# Approximate values from a learned model for known or invented materials (not simulated directly)

MnPd9Sr2 in Immm | ML-r2SCAN | ħω_p: 3.23 eV
SrTi6Pt3O13 in P3, no. 143 | ML-r2SCAN | ħω_p: 1.54 eV
Mg4TiPd6Au in Cmmm, no. 65 | ML-r2SCAN | ħω_p: 4.20 eV
Sc2PtSi2 in P4/mbm, no. 127 | ML-r2SCAN | ħω_p: 2.65 eV
Mg2Ni12HgS15 in I4/mmm | ML-r²SCAN+rVV10 | ħω_p: 1.55 eV
Sr3Pt4Cd7 in Immm, no. 71 | ML-r2SCAN | ħω_p: 3.92 eV
CaNiSi3 in Cmmm, no. 65 | ML-r2SCAN | ħω_p: 4.46 eV
Nb3Al4Zr in R-3m | ML-r2SCAN | ħω_p: 4.02 eV
InNi2Ag9 in P6/mmm | ML-r2SCAN | ħω_p: 5.60 eV
Li2PtIn in I4/mmm, no. 139 | ML-r2SCAN | ħω_p: 6.89 eV
Zr5MgSb2 in I4/mcm, no. 140 | ML-r2SCAN | ħω_p: 2.44 eV
Zr3Co2Ru in P4/mmm | ML-r2SCAN | ħω_p: 4.04 eV
Ca2ScRhSi2 in P-4m2, no. 115 | ML-r²SCAN+rVV10 | ħω_p: 2.64 eV
Ag2Al13 in P-3m1, no. 164 | ML-r2SCAN | ħω_p: 7.96 eV
CoRhAs in Pnma, no. 62 | ML-r2SCAN | ħω_p: 2.33 eV
Mg4Zr12TiPdAu in P1, no. 1 | ML-r2SCAN | ħω_p: 1.93 eV
Pd5GaBi in P4/mmm, no. 123 | ML-r2SCAN | ħω_p: 3.62 eV
Bi5Ir8Pt5 in P4/nmm, no. 129 | ML-r2SCAN | ħω_p: 3.21 eV
MgC2 in Cmcm | ML-r2SCAN | ħω_p: 4.75 eV
MgCoIr in Imma | ML-r2SCAN | ħω_p: 4.67 eV
Ni2PdSb in Pmmn, no. 59 | ML-r2SCAN | ħω_p: 5.29 eV
Nd3Zr14NbTl5V in Cmmm, no. 65 | ML-r2SCAN | ħω_p: 2.07 eV
IrZn2Sb in P41212 | ML-r²SCAN+rVV10 | ħω_p: 1.69 eV
Y3Rh4P4 in Immm, no. 71 | ML-r2SCAN | ħω_p: 2.86 eV
ordered Hf0.5Ti2.5Mn2 in P4/mmm, no. 123 | ML-r2SCAN | ħω_p: 3.83 eV
BaAuZn2Ge in I4mm, no. 107 | ML-r2SCAN | ħω_p: 4.72 eV
Te3Ni6Si2 in Im-3m, no. 229 | ML-r2SCAN | ħω_p: 2.82 eV
Y6Pd5Zn in Cmmm | ML-r2SCAN | ħω_p: 4.94 eV
ScRh2In in P6_3/mmc, no. 194 | ML-r2SCAN | ħω_p: 3.60 eV
MgFe2RuC in P4/mmm | ML-r2SCAN | ħω_p: 2.11 eV
GaSnIr2Pd2 in Cmmm, no. 65 | ML-r2SCAN | ħω_p: 4.65 eV
ScV7In7CuRh14 in Amm2, no. 38 | ML-r2SCAN | ħω_p: 1.96 eV